Estimates for ideal, clean interfaces

compound; theory; remark; result
cubic NiAl (110)/tetragonal Mo3B2 (100); ML-estimated r2SCAN+rVV10; -; interface separation energy 3.73 J/m2
Hf (0001)/ilmenite-type MgTiO3 (0001) interface; ML-estimated r2SCAN+rVV10; this method failed a lab check: a work of adhesion's change between two substrates; work of interfacial separation per unit area 2.24 J/m2
C2/m Nb2Se(001) on I4/mmm VNi3(001); ML-estimated r2SCAN+rVV10; -; interface separation energy 2.57 J/m2
Fm-3m Cu(111) on R3m InGaZnO4(11-20); ML-estimated r2SCAN+rVV10; this method failed a lab check: work of separation; interface separation energy 1.45 J/m2
cubic LiTl (111)/hexagonal Mg (0001); ML-estimated r2SCAN+rVV10; -; interface separation energy 1.15 J/m2
Pd (111)/SiC (10−10) (4H type) interface; ML-estimated r2SCAN+rVV10; this method failed its lab check; work of interfacial separation per unit area 3.56 J/m2
Al (001)/Pd-terminated delafossite-type PdCoO2 (0001) interface; ML-estimated r2SCAN+rVV10; this method has passed no lab check, and failed one on pairs that react; work of interfacial separation per unit area 5.42 J/m2
monoclinic GeS2 (001)/orthorhombic Ba2ZnSb2 (110); ML-estimated r2SCAN+rVV10; -; interface separation energy 0.52 J/m2